Within ML-r2SCAN meta-GGA, monoclinic Ba2Zn3(PO4)2(TeO3)2 (space group No. 14) is found to have a spacing of the two lowest CBs of 0.0 eV.

tetragonal Na2CaSnS4 (space group No. 121) was studied in ML-r²SCAN+rVV10, where its spacing of the two lowest CBs equals 1.1 eV.

Cu5ScSe4 (space group Immm) was studied in ML-r2SCAN meta-GGA, where its spacing of the two lowest CBs equals 0.5 eV.

tetragonal RbTl(SH)2 (space group No. 87) was studied in ML-r²SCAN+rVV10, where its spacing of the two lowest CBs equals 1.0 eV.

cubic Rb6CaCl8 (space group No. 225) was studied in ML-r²SCAN+rVV10, where its spacing of the two lowest CBs equals 1.1 eV.

rhombohedral CsCa2ScCl6 (space group No. 146) was studied in ML-r²SCAN+rVV10, where its spacing of the two lowest CBs equals 0.0 eV.

Within ML-r²SCAN+rVV10, trigonal (NH4)2S4N12 (space group No. 152) is found to have a spacing of the two lowest CBs of 0.0 eV.

orthorhombic Cd3ZnS4 (space group No. 31) was studied in ML-r²SCAN+rVV10, where its spacing of the two lowest CBs equals 1.2 eV.

tetragonal ScHfTaS6 (space group No. 102) was studied in ML-r2SCAN meta-GGA, where its spacing of the two lowest CBs equals 0.0 eV.

Within ML-r2SCAN meta-GGA, Rb2Gd2C3O10 (space group Fdd2) is found to have a spacing of the two lowest CBs of 0.0 eV.

Within ML-r²SCAN+rVV10, triclinic Cs4AuBr2Cl (space group No. 2) is found to have a spacing of the two lowest CBs of 0.4 eV.

Within ML-r2SCAN meta-GGA, orthorhombic NaMgBr2Cl (space group No. 62) is found to have a spacing of the two lowest CBs of 0.8 eV.

monoclinic K6Mg2Ti3ZnO12 (space group No. 4) was studied in ML-r2SCAN meta-GGA, where its spacing of the two lowest CBs equals 0.2 eV.

tetragonal Cs3Si7 (space group No. 76) was studied in ML-r²SCAN+rVV10, where its spacing of the two lowest CBs equals 0.0 eV.

orthorhombic Na2CdBr3F (space group No. 71) was studied in ML-r²SCAN+rVV10, where its spacing of the two lowest CBs equals 2.4 eV.

Within ML-r²SCAN+rVV10, Ca4TeSe3 (space group R-3m) is found to have a spacing of the two lowest CBs of 1.0 eV.